ML-r2SCAN+U predicts that Hf2Li2NaKO6 (P-42m, #111) has a formation energy of -2.91 eV/atom.